Please note that all values here are machine-learned estimates of the indicated method's results, not actual calculations or measurements. Some random noise has been added.

The ML-predicted HSE06 number for the binding energy (separated minus paired, all defects neutral) of the nearest-neighbour pair of one C atom in place of a host Ge atom and Se occupying one Si site in SiGe is 0.9 eV.
In ML-predicted HSE06, the neutral binding energy (referenced to the two isolated neutral defects, positive if pairing is favoured) associated with S at a site normally held by Si directly beside the B interstitial in Si (Fd-3m) is about 2.9 eV.
[ML-predicted HSE06] The defect-defect binding energy for Si occupying one O site as a nearest neighbour of the Ca-on-Al substitution in α-Al2O3 (remark: all defects neutral) is 1.7 eV.
Modelling Mn occupying one Al site and one F atom in place of a host O atom in adjacent positions in the Al2O3 (C2/m) lattice with ML-predicted HSE06, one finds that the binding energy (cost of moving the two defects far apart, all species neutral) is 1.5 eV.
Question: For the Pd(111)/tetragonal zirconia-type HfO2(101) boundary decorated with 8.9 atoms of O per square nanometre (remark: this method failed a lab check: a work of adhesion's change between two substrates), what is the relaxed separation energy per unit area in ML-predicted r2SCAN+rVV10? Answer: 0.9 J/m².
Using ML-predicted r2SCAN, we find that the dopant segregation energy (best interface site relative to the semiconductor interior, negative if the interface is preferred) for In on the Si sublattice at the plane of contact between amorphous Hf0.9Si0.1O1.45N0.36 and SiGe(001) (remark: an idealized interface; a learned potential made the glass) is -0.08 eV.
Q: What is the ML-predicted HSE06 capture energy (drop in energy on adding one neutral interstitial to the neutral cluster) for a vacancy with two C on neighbouring lattice sites in Si after capturing interstitial Ni? A: 3.25 eV.
Note that the ML-predicted r2SCAN interfacial dopant segregation energy for the Zn interstitial placed at the TaMoN-on-Si(001) interface (remark: an idealized interface) is -1.8 eV.
Within ML-predicted HSE06, the binding energy (separated minus paired, all defects neutral) for Na substituting for Al with an extra C atom between lattice sites as its nearest neighbour in θ-Al2O3 comes to about 4.0 eV.
The entry for the Nb interstitial trapped by a vacancy with one As on neighbouring lattice sites in Si records the ML-predicted HSE06 interstitial trapping energy (energy before capture minus energy after, neutral charge states throughout) as 2.7 eV.
The predicted interstitial-to-cluster binding energy for the defect in Si (Fd-3m) made by adding the Zr interstitial to the C2V complex (remark: all defects neutral), using ML-predicted HSE06, is 5.1 eV.
For the interfacial dopant segregation energy for interstitial vanadium at the boundary between Si(110) and a film of Mo3Si (remark: an idealized interface), the ML-predicted r2SCAN value is -2.9 eV.
For reference, the ML-predicted HSE06 pair binding energy (energy of the isolated neutral defects minus that of the neutral pair) for the nearest-neighbour pair of one Zn atom in an interstitial position and interstitial Ni in SiGe, ordered as zinc blende (the real alloy is random) is 0.84 eV.
The ML-predicted HSE06 result for the pairwise binding energy of one Br atom in place of a host O atom and a single W interstitial on neighbouring sites in monoclinic HfO2 (remark: all defects neutral) is -0.70 eV.
What does ML-predicted HSE06 give for the pair dissociation energy (energy needed to split the neutral pair into isolated neutral defects) of GaAs (F-43m) containing substitutional W on the Ga site and C substituting for Ga as nearest neighbours? about 0.44 eV.
